Estimates, from a fitted model

Columns: ML-estimated Young's modulus [GPa]; ML-estimated melting point [kelvin]
Ba2ClN, 53, 1400
La2Sc2Zr2N (space group I4/mmm), 90, 1500
AlCu3, 120, 1300
Cr3Ni2, 230, 1500
Ti0.3Ta0.7C, 527, 3700
Ta0.54Fe0.37Al0.0873Sn0.0027, 250, 1900
Ti0.9W0.1C (space group Fm-3m), 480, 3100
Cd4N, 63, 690
HoInO3, 170, 2400
ZrC0.799Te0.141, 300, 3000
Ti0.342Hf0.018Zr0.43Cr0.21C, 400, 2800
SnMoP, 200, 1500
SnMn4NO4, 140, 1600
GaMoP, 250, 1700
Al5Ni4Li, 190, 1600
Sc0.8Ta0.2Co2, 180, 1600
Mg0.99Cu0.01O, 310, 2900
Sc0.68Yb1.32Si2O7, 200, 2200